| crystal | space group | theory | formation energy [eV/atom] |
|---|---|---|---|
| F10 Pb4 Zn1 | No. 166 | ML-DFT (r2SCAN) | -2.56 |
| MgSe2O5 | C2/c | ML-DFT (r2SCAN) | -1.38 |